Learned estimates of DFT results for possibly hypothetical materials.

SmTaO4 (space group I41/amd) by ML-r²SCAN => electron-polaron mass m_pol 1.33 m_e
TeTiAu (space group No. 12) by ML-r²SCAN => Debye temperature θ_D 187 K
Na₁₇Eu₁₁Sb₈O₃₆ (space group No. 8) by ML-HSE => predicted band gap with SOC 1.10 eV
amorphous tin zinc zirconium gallium oxide (Sn₀.₅₆Zn₀.₂₄Zr₀.₁₆Ga₀.₀₄O₁.₇₄) by ML-r²SCAN+rVV10 (remark: a learned potential made the glass) => average cation CN 5.58